Surrogate-model predictions

film of monoclinic BiS2(10-1) on cubic CeO2(111) by ML-r2SCAN+rVV10 → work of separation 0.7 J m⁻²
P-3m1 Co2AlSi2(0001) on R-3m Bi2Te2Se(0001) by ML-r2SCAN+rVV10 (remark: this method failed a lab check: work of separation) → work of separation 0.4 J m⁻²
P-3m1 MgI2(0001) on P63mc CdBr2(0001) [4H polytype] by ML-r2SCAN+rVV10 → work of separation 0.22 J m⁻²
film of δ-TaNi3(001) on hexagonal LaGa2(0001) by ML-r2SCAN+rVV10 → work of separation 3.54 J m⁻²
film of hexagonal Re(0001) on hexagonal TaB2(10-11) by ML-r2SCAN+rVV10 → work of separation 4.11 J m⁻²
film of trigonal Ti3O(10-11) on body-centered cubic Li(110) by ML-r2SCAN+rVV10 → work of separation 1.73 J m⁻²
film of orthorhombic GdScO3(100) on cubic antiperovskite K3OI(100) by ML-r2SCAN+rVV10 → work of separation 1.45 J m⁻²
Pm-3m FeNi3(100) on P63/mmc Cd(0001) by ML-r2SCAN+rVV10 → work of separation 2.67 J m⁻²
film of fcc Cu(111) on tetragonal Hf3Si2(100) by ML-r2SCAN+rVV10 → work of separation 3.18 J m⁻²
film of tetragonal Hf3Si2(110) on cubic SrPd2(111) by ML-r2SCAN+rVV10 → work of separation 2.84 J m⁻²
film of rhombohedral CaPdF6(01-12) on cubic ZnAl2O4(111) by ML-r2SCAN+rVV10 → work of separation 1.94 J m⁻²
film of TaN(11-20) [P-62m] on monoclinic Al2O3(100) by ML-r2SCAN+rVV10 (remark: this method failed a lab check: work of separation) → work of separation 1.24 J m⁻²
F-43m LiAlSi(100) on I-4 Cu2ZnGeTe4(001) by ML-r2SCAN+rVV10 → work of separation 1.8 J m⁻²
film of H-phase Ti2AlN(0001) on cubic Mg2Si(111) by ML-r2SCAN+rVV10 (remark: this method failed a lab check: work of separation) → work of separation 2.3 J m⁻²
film of orthorhombic ZnAs(100) on rhombohedral LaAlO3(01-12) by ML-r2SCAN+rVV10 → work of separation 1.41 J m⁻²
film of L12-ordered CuAu3(100) on hexagonal VP(10-10) by ML-r2SCAN+rVV10 → work of separation 2.42 J m⁻²